Within ML-r²SCAN, Rh3Au2Bi (P-3m1) is found to have a plasma energy ħω_p of 3.83 eV.
monoclinic La3Ta6Ti2P3O31 (No. 3) was studied in ML-r²SCAN, where its electron effective mass equals 4.7 m0.
Within ML-r²SCAN, cubic Nb13Ni3Ru6Rh2 (110) (No. 225) is found to have a ΔE_F* (r2SCAN) of -2.26 eV.
Within ML-HSE, a vacancy on the C sublattice in monoclinic CdC4N2H4I2 (No. 12) (remark: further charges may be stable) is found to have a (+/0) CTL above the VBM of 0.75 eV.